Learned estimates of DFT results for materials that may not exist:

ML-r²SCAN run on ZnAu2F12(100) surface [C2/c], from the bulk band edges finished: VBM depth below vacuum = 10.40 eV
ML-HSE run on NaBH4(001) surface [I41/a], from the bulk band edges finished: VBM depth below vacuum = 8.32 eV
ML-HSE run on Nd2GeO5(001) surface [P21/c], from the bulk band edges (remark: 4f levels left out) finished: VBM depth below vacuum = 6.68 eV
ML-HSE run on K2Na2Li2AsP(110) surface [C2221], from the bulk band edges finished: VBM depth below vacuum = 2.61 eV
ML-r2SCAN+rVV10 run on Er2Mg8Zn4Cd4SeS18 [P21], (001) surface, from the bulk band edges (remark: 4f levels left out) finished: VBM depth below vacuum = 6.62 eV
ML-HSE run on La3ScOS5(001) surface [Pnma], from the bulk band edges finished: VBM depth below vacuum = 6.42 eV
ML-HSE run on alpha-Ca3Al2N4(110) surface, from the bulk band edges finished: VBM depth below vacuum = 3.62 eV
ML-r²SCAN run on B2AsP(101) surface [I-42d], from the bulk band edges finished: VBM depth below vacuum = 5.20 eV
ML-r²SCAN run on Cu5O2(VO4)2(001) surface [P-1], from the bulk band edges finished: VBM depth below vacuum = 6.38 eV
ML-HSE run on BeSiP2 [C222], (001) surface, from the bulk band edges finished: VBM depth below vacuum = 5.92 eV
ML-r²SCAN run on crocoite (PbCrO4), (10-2) facet, from the bulk band edges finished: VBM depth below vacuum = 7.24 eV
ML-HSE run on SrCu2(MoO3)2Cl2 [P21], (001) surface, from the bulk band edges finished: VBM depth below vacuum = 6.35 eV